Properties predicted by machine learning for materials that may not exist

formula	space group	functional	me*[001] [m_0]
Ba₂AlSbS₅	Pnma, No. 62	ML-r2SCAN+rVV10	1.22
Cs3La(AsO4)2	P-3m1	ML-DFT-r2SCAN	0.54
HfS2Cl2	C2/m	ML-r2SCAN+rVV10	2.19
magnesium cobalt titanium oxide Mg₃CoTi₂O₉	P-3m1, No. 164	ML-r2SCAN+U	5.2
praseodymium tantalum oxide PrTa₃O₉	P2₁/m, No. 11	ML-DFT-r2SCAN	1.08
Sr₂SeO₅	Pnma, No. 62	ML-DFT-r2SCAN	0.75
K₂SiF₆	P6₃mc, No. 186	ML-DFT-r2SCAN	0.58
Ra₂PBr	R-3m, No. 166	ML-r2SCAN+rVV10	0.43
thallium indium sulfide TlIn₃S₅	P2₁/m, No. 11	ML-DFT-r2SCAN	0.74
SbAsH4O5F8	C2/c	ML-r2SCAN+rVV10	0.86
Bi₅Se₅I₂Cl₃	P4/nmm, No. 129	ML-r2SCAN+rVV10	4.0
Ba3Lu3Si4Ge8N21	P1	ML-DFT-r2SCAN	0.46
lutetium tungsten oxide Lu₆WO₁₂	R-3, No. 148	ML-DFT-r2SCAN	6.4
Sm7ErO12	P-1	ML-DFT-r2SCAN	0.54
NaBI4	P-42c	ML-r2SCAN+rVV10	1.13
Sr8AgAs5	P1	ML-r2SCAN+rVV10	1.60
lithium indium titanium oxide Li₃InTiO₅	Pna2₁, No. 33	ML-DFT-r2SCAN	1.00
Rb₂HfTeS₂	Cmcm, No. 63	ML-r2SCAN+rVV10	0.30
Cs4Cr3Ag2Br9F3	Cmmm	ML-r2SCAN+U+rVV10	4.0
LiInSiO₄	Pna2₁, No. 33	ML-DFT-r2SCAN	0.45
lanthanum titanium niobium oxide LaTiNbO₆	P-31c, No. 163	ML-DFT-r2SCAN	7.1
LaBO3	P41212	ML-DFT-r2SCAN	9.4
HgBePF	P4/nmm, No. 129	ML-DFT-r2SCAN	0.91
In3AlSb4	I-42m	ML-r2SCAN+rVV10	0.057